Machine-learning estimates, not calculations

formula & functional & remark & W_sep [J/m^2] \\
\hline
tetragonal BaCu₂O₂(100) with an orthorhombic LaYO₃(110) overlayer & ML-r²SCAN+rVV10 & - & 1.3 \\
fluorite CaF₂(111) with an orthorhombic Zr₃AlN(001) overlayer & ML-r²SCAN+rVV10 & this method failed a lab check: work of separation & 0.7 \\
orthorhombic ZnGeN₂(100) with a wurtzite-stannite Cu₂MgSiSe₄(010) overlayer & ML-r²SCAN+rVV10 & - & 0.9 \\
cubic RuAl(100) with a Pu2C3-type Y₂C₃(100) overlayer & ML-r²SCAN+rVV10 & - & 3.6 \\
rhombohedral Al₂O₃(0001) with a hexagonal Cd(0001) overlayer & ML-r²SCAN+rVV10 & this method failed a lab check: work of separation & 0.8 \\
Fd-3m HfW2(111) on Pm-3m TiRu(110) & ML-r²SCAN+rVV10 & - & 5.2 \\
tetragonal Rb₂CaH₄(001) with a cubic SnF₃(100) overlayer & ML-r²SCAN+rVV10 & - & 0.9 \\
tetragonal SrGa₄(101) with a Cu3Au-type PaIr₃(100) overlayer & ML-r²SCAN+rVV10 & - & 4.1 \\
P63/mmc Ru(10-11) on C2/m NbAs2(20-1) & ML-r²SCAN+rVV10 & - & 3.9 \\
cubic PbS(111) with a tetragonal Mo₃B₂(100) overlayer & ML-r²SCAN+rVV10 & this method failed a lab check: work of separation & 1.5 \\
half-Heusler YPtSb(110) with a rock-salt NdTe(100) overlayer & ML-r²SCAN+rVV10 & this method failed a lab check: work of separation & 1.3 \\
orthorhombic BaZnOS(110) with a bcc V(100) overlayer & ML-r²SCAN+rVV10 & this method failed a lab check: work of separation & 2.9 \\